Calculated results with some random noise added

approximate HSE06 run on HfO2 [Pca21], Zr on Hf's site next to a vacancy of Hf (remark: Zr_Hf–v_Hf(-4) may not be converged; Zr_Hf–v_Hf can rearrange into a lower defect) finished: transition level (-2/-4) above E_v = 2.05 eV